Estimates for ideal, clean interfaces

- hexagonal NbN(10-12)/orthorhombic BaPbO3(100) stack: surrogate r²SCAN+rVV10 (remark: this method failed a lab check: work of separation) work of separation 5.3 J/m²
- P-3m1 Nd2O2Se(0001) on R-3m CdCl2(0001): surrogate r²SCAN+rVV10 work of separation 0.5 J/m²
- tetragonal Zr2Si(001)/bcc V(100) stack: surrogate r²SCAN+rVV10 work of separation 4.6 J/m²
- cubic HoTe(100)/hexagonal Mg(10-10) stack: surrogate r²SCAN+rVV10 work of separation 1 J/m²
- hexagonal Ru(0001)/hexagonal MoS2(0001) stack: surrogate r²SCAN+rVV10 (remark: this method failed a lab check: work of separation) work of separation 1.7 J/m²
- orthorhombic AgCuS(001)/tetragonal BaCu2O2(112) stack: surrogate r²SCAN+rVV10 work of separation 1.3 J/m²
- I4/mmm VNi3(001) on P-31m CaSb2O6(10-12): surrogate r²SCAN+rVV10 (remark: this method failed a lab check: work of separation) work of separation 3.2 J/m²
- Pm-3n Nb3Ge(110) on R-3m RbTmO2(10-14): surrogate r²SCAN+rVV10 (remark: this method failed a lab check: work of separation) work of separation 1.7 J/m²
- rhombohedral Ni3Se2(11-20)/pyrite-type PdAs2(110) stack: surrogate r²SCAN+rVV10 work of separation 2.6 J/m²
- hexagonal Zr5Al3C(10-10)/cubic BaMoO3(110) stack: surrogate r²SCAN+rVV10 work of separation 2.4 J/m²
- Rh(001)/Mo2C(101) (ζ-Fe2N type) interface: surrogate r²SCAN+rVV10 (remark: this method has passed no lab check, and failed one on pairs that react) work of separation 4.8 J/m²
- Mo(110)/Sr-terminated SrSnO3(010) (orthorhombic perovskite type) interface: surrogate r²SCAN+rVV10 (remark: this method failed a lab check: a work of adhesion's change between two substrates) work of separation 1.2 J/m²
- fcc Ac(100)/cubic RbF(100) stack: surrogate r²SCAN+rVV10 (remark: this method failed a lab check: work of separation) work of separation 0.5 J/m²
- rhombohedral HgIn(10-14)/orthorhombic BaCeO3(001) stack: surrogate r²SCAN+rVV10 (remark: this method failed a lab check: work of separation) work of separation 0.9 J/m²
- cubic ZrN(100)/SiC(100) (F-43m) stack: surrogate r²SCAN+rVV10 (remark: this method failed a lab check: work of separation) work of separation 3.6 J/m²
- P4/mmm FePt(101) on R-3m RbNdO2(0001): surrogate r²SCAN+rVV10 (remark: this method failed a lab check: work of separation) work of separation 0.5 J/m²